Predictions of a model fitted to DFT

Within ML-DD-RSH-CAM, an O monovacancy (V_O) in Hf₂CaO₅ (space group P1̄) (remark: further charges may be stable) is found to have an acceptor ionization energy (0/-1) of 6.55 eV.
Within ML-r2SCAN with HSE06 band edges, S-site As (As_S) in ordered Mg₀.₂₅Zn₀.₇₅S (space group I4̄2m) (remark: further charges may be stable) is found to have an acceptor ionization energy (0/-1) of 1.45 eV.
Se-site F (F_Se) in GaZn₂AgSe₄ (space group I4̄2m) was studied in ML-r2SCAN+rVV10 with HSE06 band edges (remark: further charges may be stable), where its acceptor ionization energy (0/-1) equals 1.46 eV.
Within ML-DD-RSH-CAM, Ge-site Ni (Ni_Ge) in GeSe₂ (germanium(IV) selenide) (space group Fdd2) (remark: further charges may be stable) is found to have an acceptor ionization energy (0/-1) of 0.90 eV.